Estimates, from a fitted model

# ML-estimated θ_D [K]; ML-estimated melting point T_m [kelvins]; ML-estimated mean atomic volume [Å³ per atom]
CdSnSb2 (I-42d) is 196 679 34
Sr2Zn4Sn3As8 is 251 1148 24
LuMgPd4 (F-43m) is 264 1631 16.6
Nb2Cu3.48Si0.52 is 377 1570 13.8
SnBi3 is 120 493 32
B2Mo5Pt (I4/mcm) is 427 2254 12.8
Pr0.74Ni0.26 is 159 892 29
ScBiTe is 205 1417 27
GdP4Au2 (Fddd) is 239 1236 19.7
Na10Zn6Sb4O21 is 466 1566 11.3
Rh0.86Ru0.14 is 483 2061 13.7
PrPdSi2 is 367 1711 18.7
NdMn5.1Fe0.9Ge6 is 438 1432 15.1
P11Sn2 (I-43m) is 308 889 21
NaGaSe2 is 207 1042 24
DyNi2As2 is 307 1730 15.6
Co4PrSi12 is 585 1567 14.1
Sr5Dy2Cu2Mo2O16 is 386 1888 13.5
YNiP is 389 1818 16.9
MnBi3Ir is 110 890 25
YbAl3Se is 316 1453 21
Ca2MnZn2As2O2 (I4/mmm) is 273 1503 16.3
Ca2AuSi3 is 357 1506 21
ZrNi3Si is 428 1701 12.9
LiSiS2 (P-1) is 338 981 19.0
Mg2BiIrO6 is 406 1511 11.6
NbTaV is 274 2278 16.8
ZrCo3 (Pm-3m) is 349 1602 13.2
CaCo2 is 317 1331 16.1
Na5Li2PrF10 is 402 982 12.4
Ni0.9Sb0.1 is 376 1501 11.7
Al1.01Rh0.0148Co0.4802Ni0.495 is 533 1689 12.0